## AgBiMnCl6 (P-31c), at 300 K
ML-r²SCAN+U+rVV10 results
cutoff frequency for 50% of the phonon heat transport: 25.3 cm^-1

## copper fluorosilicate (P1̄, no. 2), T = 300 K
ML-r²SCAN results
cutoff frequency for 50% of the phonon heat transport: 68.8 cm^-1

## B₂Ba₂CaCuF₁₄ (C2/c, no. 15), T = 300 K
ML-r²SCAN results
cutoff frequency for 50% of the phonon heat transport: 37.7 cm^-1

## K3Ni2SbSe3O3 (P21/c), at 300 K
ML-r²SCAN+U results
cutoff frequency for 50% of the phonon heat transport: 38.3 cm^-1